| Compound | Symmetry | System | Theory | Remark | Result |
|---|---|---|---|---|---|
| amorphous Sc23.9Si17.3O35.3N23.5 | - | - | ML-r2SCAN meta-GGA | a learned potential made the glass | estimated bandgap with tail states 3.02 eV |
| Tl3Nb gate on a-Al2O3 | - | - | ML-r2SCAN meta-GGA | a learned potential made the glass; this method failed a lab check | effective work function 3.85 eV |
| ZnTa7W24(110) surface | Fm-3m, #225 | - | ML-r2SCAN meta-GGA | - | surface energy σ 3.32 J/m² |
| Au(111)/LaAlO3(10−10) (rhombohedral perovskite type) stack | - | - | ML-r2SCAN+rVV10 with HSE06 band edges | - | electron Schottky barrier 2.56 eV |
| Hf2NbB6(10-10) surface | P6/mmm, #191 | - | ML-r2SCAN meta-GGA | - | vacuum work function 4.01 eV |
| nickel-aluminum-silicon glass (62 at.% Ni, 30 at.% Al and 8 at.% Si) | - | - | ML-r2SCAN meta-GGA | a learned potential made the glass | formation energy per atom (E_form) -0.42 eV per atom |
| strontium bismuth tantalum oxide | Cmc21, #36 | Li_{Sr} | ML-r2SCAN with HSE06 band edges | further charges may be stable | transition level ε(-1/0) measured from the VBM 0.83 eV |
| V5Pd2S10 | P4nc | - | ML-r2SCAN meta-GGA | without LO-TO splitting | highest phonon wavenumber at q = 0 (without LO–TO splitting) 452 1/cm |